# Values estimated by a neural network for real and hypothetical materials (not first-principles results)

When a Rb-on-Cl antisite defect (Rb_Cl) in rubidium magnesium chloride Rb3Mg2Cl7 (I4/mmm, tetragonal) is calculated with ML-r2SCAN with HSE06 band edges (remark: further charges may be stable), the E(0/−1) - E_VBM is 5.49 eV.
When a Sb3Y/a-HfO2 gate stack, with 4.5 interfacial O atoms per nm² is calculated with ML-DFT-r2SCAN (remark: a learned potential made the glass), the unrelaxed work of adhesion is 3.15 J m-2.
When a N monovacancy (V_N) in Mg4P6N12Se (I-43m, cubic) is calculated with ML-r2SCAN with HSE06 band edges (remark: further charges may be stable), the E(+1/0) - E_VBM is 3.02 eV.
We ran ML-DFT-r2SCAN on the (116) surface of Mn2Ir (I41/amd) and found that its E_vac − EF is 4.59 eV.
When P6/mmm YSi2(10-10) on P21/c SrNb2O6(011) is calculated with ML-r2SCAN+rVV10 with HSE06 band edges (remark: this method failed a lab check), the Schottky barrier to the conduction band is 0.71 eV.
We ran ML-DFT-r2SCAN on Hf18Ta12In10Pt5 intermetallic (R-3c, rhombohedral) and found that its E_form is -0.35 eV per atom.
When the Sr0.5Ca0.5SnO3/AgNb0.75Sb0.25O3 interface, (001) orientation, at the in-plane lattice constant of SrHf0.25Ge0.75O3 is calculated with an ML model of a dielectric-dependent hybrid with spin–orbit coupling (remark: this method failed a lab check), the band offset VBM(Sr0.5Ca0.5SnO3) − VBM(AgNb0.75Sb0.25O3) is -1.33 eV.
We ran ML-DFT-r2SCAN on the (110) surface of MnNiSb (F-43m) and found that its E_vac − EF is 4.49 eV.
We ran ML-r2SCAN with hybrid band edges on a-Dy0.6In0.4O1.5 in contact with GaN (remark: a learned potential made the glass; this method failed a lab check; 4f levels left out) and found that its electron barrier height is -0.27 eV.
We ran ML-r2SCAN with HSE06 band edges on Sn on In's site in AgIn5S8 (F-43m) (remark: further charges may be stable) and found that its E(+1/0) - E_VBM is 0.90 eV.
When Sc12Bi4Te21S3 (P-1, triclinic) is calculated with ML-r2SCAN+rVV10, the effective hole mass is 0.54 mₑ.
When the (50-1) face of copper vanadium molybdenum oxide CuV13Mo14O77 (P1, triclinic) is calculated with ML-r2SCAN+rVV10, the ionization potential (IP) is 8.12 eV.
We ran ML-DFT-r2SCAN on a Pt3Re/a-Al2O3 gate stack, with 2 interfacial O atoms per nm² (remark: a learned potential made the glass; this method failed a lab check) and found that its EWF is 5.41 eV.
We ran ML-r2SCAN+rVV10 on Be4SiP4 (P-42m) and found that its estimated band gap Eg is 0.48 eV.
We ran ML-DFT-r2SCAN on Sc3MgCu4 intermetallic (P4/mmm, tetragonal) and found that its E_form is -0.21 eV per atom.
We ran ML-r2SCAN with hybrid band edges on a-Si0.9P0.1O2.05 in contact with single-layer WS2 (remark: a learned potential made the glass; this method failed a lab check) and found that its electron barrier height is 2.79 eV.
When the (11-20) face of calcium magnesium gallium oxide Ca2MgGa2O6 (P3m1, trigonal) is calculated with ML-DFT-r2SCAN, the ionization potential (IP) is 5.45 eV.
When Ga and Ta on each other's sites in GaTa3O9 (Pnma) (charge: 0) is calculated with ML-DFT-r2SCAN, the energy cost of swapping two nearby atoms is 1.32 eV.
We ran ML-DFT-r2SCAN on the (101) surface of BaCaSn (Pnma) (from the bulk band edges) and found that its ionization potential (IP) is 2.69 eV.
When the potassium beryllium zinc telluride K6BeZn4Te8 (Fdd2, orthorhombic) is calculated with ML-HSEsol, the ε∞ is 5.10.
We ran ML-r2SCAN with HSE06 band edges on a La substitutional on Ca (La_Ca) in calcium carbide Ca2C (Fm-3m, cubic) (in the growth environment that most promotes this defect) (remark: further charges may be stable) and found that its formation energy with the Fermi level at midgap is -0.16 eV.
When Pd(001) on ReB2(11−20) (rhenium diboride structure) is calculated with ML-r2SCAN+rVV10 (remark: this method failed a lab check), the interfacial cleavage energy is 4.92 J m-2.
We ran ML-DFT-r2SCAN on Al2Zn2P4C3N14 (R3m, rhombohedral) and found that its effective hole mass is 2.65 mₑ.
We ran ML-r2SCAN+rVV10 with HSE06 band edges on monolayer HfSe2 on IrTe2 (remark: this method failed a lab check) and found that its Schottky barrier to the conduction band is 0.30 eV.
When rhombohedral MgTiO3(01-12) with a cubic BN(100) overlayer is calculated with ML-r2SCAN+rVV10 with HSE06 band edges, the band offset VBM(BN) − VBM(MgTiO3) is 2.51 eV.
When tetragonal Sr2ZnN2(001) with a rhombohedral KLaO2(10-14) overlayer is calculated with ML-r2SCAN+rVV10 with HSE06 band edges, the band offset VBM(KLaO2) − VBM(Sr2ZnN2) is -2.32 eV.
When Ba4Ca3Zn intermetallic (P4/mmm, tetragonal) is calculated with ML-DFT-r2SCAN, the plasma frequency ωp is 2.15 eV.
When the single-layer MoSe2/V(110) interface is calculated with ML-r2SCAN+rVV10, the rigid work of separation is 1.80 J m-2.
When amorphous Fe72Zr11Ta12Si5 is calculated with ML-DFT-r2SCAN (remark: a learned potential made the glass), the ΔEf is 0.04 eV per atom.
We ran ML-r2SCAN+rVV10 on a tetragonal PdHg(111)/hexagonal Si3N4(10-10) stack, lattice match 2 (remark: this method failed a lab check) and found that its work of separation (WoS) is 1.87 J m-2.
We ran ML-r2SCAN+rVV10 on Sr3YSn2As5 (C2/m) (remark: without LO-TO splitting) and found that its top zone-centre optical mode is 231 cm^-1.
We ran ML-r2SCAN with HSE06 band edges on Mn on Ca's site in CaAgSb (Pnma) (remark: further charges may be stable) and found that its E(+1/0) - E_VBM is 0.01 eV.